A fitted model's guesses for possibly hypothetical materials.

formula & theory & remark & Young's modulus E [GPa] \\
\hline
amorphous Ta₀.₄₉Si₀.₃₁Al₀.₂Ox & ML-r2SCAN+rVV10 & a learned potential made the glass & 79 \\
amorphous boron tungsten tantalum oxynitride (B₀.₆₃W₀.₂Ta₀.₁₇O₀.₈₄₅N₀.₇₅) & ML-r2SCAN+rVV10 & a learned potential made the glass & 92 \\